Q: What does ML-r2SCAN give for the amorphous ZrO$_{2}$–AgPt interface (remark: a learned potential made the glass; this method failed a lab check)?
A: The gate electrode EWF is 4.44 eV.

Task: estimate the ML-r2SCAN result for Sc2Al2Fe7Si7 in P21.
Answer: bulk modulus B 157 GPa

Task: estimate the ML-r2SCAN result for the (010) surface of Pt3Ga2Sb in Cmcm.
Answer: work function Φ 4.60 eV

Task: estimate the ML-r2SCAN result for the interface between Sc$_{2}$Pt and Si(100), with segregated La.
Answer: interfacial energy γ -0.04 J m⁻²